# Learned estimates of DFT results for known or invented materials

We ran ML-DFT-r2SCAN on Au9Bi2Sb (space group Imm2) and found that its −ε′/ε″ (633 nm) is 0.48. When V3Nb2 (space group C2/m, monoclinic) is calculated with ML-DFT-r2SCAN, the imaginary part of the interband dielectric function at 0.5 eV is 124. When Sr2Ag5Zn5 (space group Pmmm) is calculated with ML-DFT-r2SCAN, the energy of the lowest plasmon mode is 8.6 eV. When YTlO3(321) (space group Im-3m, cubic) (from the bulk band edges) is calculated with ML-DFT-HSE06, the conduction band minimum below the vacuum level is 4.10 eV. When NaNi (space group P63/mmc, hexagonal) is calculated with ML-r²SCAN+rVV10, the energy of the lowest plasmon mode is 6.4 eV. When TlCs2UF6 (space group R3, rhombohedral) is calculated with ML-r²SCAN+U, the m_e*[001] is 0.68 m0. We ran ML-r²SCAN+rVV10 on amorphous Ga59Al31Zr10 oxynitride with 54% N (remark: a learned potential made the glass) and found that its mean number of nearest neighbours around a cation is 4.40. When YAu2Ge (space group Cmcm, orthorhombic) is calculated with ML-DFT-r2SCAN, the optical absorption per unit volume of a small spherical particle in water between 700 and 1350 nm is 5.13 μm²/μm³. We ran ML-r²SCAN+U on CdCoP2O7 (space group P1, triclinic) and found that its conduction-band density-of-states effective mass is 16.2 m0. When NaCa3Mg2 (space group P4mm, tetragonal) is calculated with ML-DFT-r2SCAN, the real relative permittivity (n² − k²) at 633 nm is -9.1. When La2Te (space group Cmcm, orthorhombic) is calculated with ML-r²SCAN+rVV10, the cohesive energy per atom with spin-orbit coupling (SOC) is 4.72 eV/atom. When thallium(I) selenite(0001) (space group P-3m1, trigonal) (from the bulk band edges) is calculated with ML-DFT-HSE06, the conduction band minimum below the vacuum level is 2.22 eV. We ran ML-DFT-r2SCAN on Sr16Y8Ni3P32Ir21 (space group P4/mmm, tetragonal) and found that its cohesive energy per atom with spin-orbit coupling (SOC) is 5.09 eV/atom. When DyAl2Si2 (space group I4/mmm, tetragonal) is calculated with ML-DFT-r2SCAN, the unscreened Drude plasma energy is 5.69 eV. When MgZn12Cd2Te12S3 (space group P1) is calculated with ML-r²SCAN+rVV10 and r²SCAN, the longitudinal piezoelectric d constant maximised over direction is 1.0 pC/N. When MgZr3O6 (space group R3) is calculated with ML-r²SCAN+U and HSE06, the largest longitudinal component of the piezoelectric stress tensor in any direction is 0.60 C/m2. When amorphous Si0.51Ti0.49O2 is calculated with ML-r²SCAN with HSE06's shift (remark: a learned potential made the glass; this method failed a lab check), the optical constant n at 633 nm is 1.832. When Cs10As2S8BrCl3 (space group Cm, monoclinic) is calculated with ML-HSEsol, the magnetic moment is 0.000 μB per atom. We ran ML-DFT-r2SCAN on LaBiPdSnTe (space group P4/nmm, tetragonal) and found that its C44 is 23.8 GPa. We ran ML-r²SCAN+rVV10 on Sr3P2O8(01-12) on a GaS(0001) substrate and found that its interface dipole barrier is -0.05 eV. We ran ML-DFT-r2SCAN on EuCaZnN2 (space group P3m1, trigonal) and found that its spin polarization at the Fermi level is 99 %. We ran ML-r²SCAN shifted to the HSE06 gap on SrMgOS (space group P4/nmm, tetragonal) and found that its absorption threshold for vertical transitions at α = 1 μm⁻¹ is 4.50 eV. We ran ML-r²SCAN+rVV10 on Hg9La2S12(101) (space group C2/m, monoclinic) and found that its energy of occupied surface states above the valence band maximum is 0.255 eV. When YTlCu2PS5 (space group P1, triclinic) is calculated with ML-DFT-r2SCAN, the C13 is 25 GPa.